Neural-network predictions for known or invented materials (not calculations)

Crystal & Space group & Method & Hole effective mass [mₑ] \\
\hline
Zn$_2$BiRbCl$_8$ & #148 & ML-r2SCAN+rVV10 & 6.1 \\